Learned estimates of DFT results for real and hypothetical materials (not simulated directly):

Calculations on Cu1 Na1 S3 Zr1 (No. 62) with ML-DFT (r2SCAN) yield a volume of 20 Å³ per atom.
With ML-DFT (r2SCAN), we obtain for C3 Ge2 Mn2 N10 Se1 (No. 14) an estimated least direct gap of 2.1 eV.